Estimates from a network trained on simulations for known or invented materials (not calculations)

| formula | theory | remark | estimated Tauc gap [eV] |
|---|---|---|---|
| amorphous Te64La23As13 oxide | ML-r2SCAN with HSE06's shift | a learned potential made the glass; this method failed a lab check | 3.8 |
| melt-quenched amorphous SiAlON (36.6 at.% Si, 3.2 at.% Al, 24.7 at.% O and 35.5 at.% N) | ML-r2SCAN with HSE06's shift | a learned potential made the glass; this method failed a lab check | 5.0 |
| melt-quenched amorphous AlZrSnON (13.7 at.% Al, 12.2 at.% Zr, 11.1 at.% Sn, 54.8 at.% O and 8.2 at.% N) | ML-r2SCAN with HSE06's shift | a learned potential made the glass; this method failed a lab check | 3.6 |
| melt-quenched amorphous niobium lanthanum oxide (La/(Nb+La) = 0.37) | ML-r2SCAN with HSE06's shift | a learned potential made the glass; this method failed a lab check | 4.5 |
| melt-quenched amorphous SiAlON (20.3 at.% Si, 18 at.% Al, 49.3 at.% O and 12.3 at.% N) | ML-r2SCAN with HSE06's shift | a learned potential made the glass; this method failed a lab check | 5.7 |
| amorphous Al72Ba20Si8 oxide | ML-r2SCAN with HSE06's shift | a learned potential made the glass; this method failed a lab check | 5.7 |
| amorphous Ti69Zr17W14 oxide | ML-r2SCAN with HSE06's shift | a learned potential made the glass; this method failed a lab check | 4.0 |
| amorphous Ti41Se26Pb17Bi16 oxide | ML-r2SCAN with HSE06's shift | a learned potential made the glass; this method failed a lab check | 3.8 |
| melt-quenched amorphous As–Sb–Se (5 at.% As, 24 at.% Sb and 71 at.% Se) | ML-r2SCAN with HSE06's shift | a learned potential made the glass; this method failed a lab check | 1.2 |
| melt-quenched amorphous SiBON (37.5 at.% Si, 1.6 at.% B, 28 at.% O and 32.9 at.% N) | ML-r2SCAN with HSE06's shift | a learned potential made the glass; this method failed a lab check | 5.0 |
| melt-quenched amorphous Ge–Sb–Se (22 at.% Ge, 25 at.% Sb and 53 at.% Se) | ML-r2SCAN with HSE06's shift | a learned potential made the glass; this method failed a lab check | 1.0 |
| melt-quenched amorphous Ge–Se–S (22 at.% Ge, 55 at.% Se and 23 at.% S) | ML-r2SCAN with HSE06's shift | a learned potential made the glass; this method failed a lab check | 1.9 |